Estimates, from a fitted model

# ML-estimated band gap [eV]; ML-estimated enthalpy of formation [eV/at.]; ML-estimated Hill shear modulus [GPa]
CsP<sub>2</sub>S<sub>6</sub>Sr: 3.7 -1.1 10.9
Pr<sub>0.68</sub>Nd<sub>0.32</sub>OF (space group #166): 5.4 -4.1 58
Rb6TlTe4Cl: 1.9 -1.2 7.3
LiIn0.27Ga0.73Te2: 1.8 -0.70 12.3
CCu0.2O3Pb0.8: 3.2 -1.4 23.0
Ca<sub>2</sub>GdO<sub>6</sub>Sb (space group #14): 4.1 -3.0 76
GaAs<sub>0.36</sub>P<sub>0.64</sub>: 2.1 -0.48 52
KO<sub>3</sub>Os (space group #62): 0.15 -1.5 67
F<sub>4</sub>LaRhS<sub>2</sub>Sr: 2.2 -2.9 34.0
Al<sub>2</sub>Fe: 0.20 -0.30 89
Bi<sub>2</sub>CrFeS<sub>6</sub> (space group #161): 0.68 -0.53 25.5
O15Si26: 1.4 -1.2 46.7
BaBS3: 3.2 -1.4 13.7
BiSrO<sub>5</sub>As<sub>0.99</sub>P<sub>0.01</sub>: 3.5 -2.0 32.1
Sr3Sc2Cu1.94Ag0.06S2O5: 3.1 -2.7 47.4
ZrCd3O2Br6: 3.5 -1.6 12.0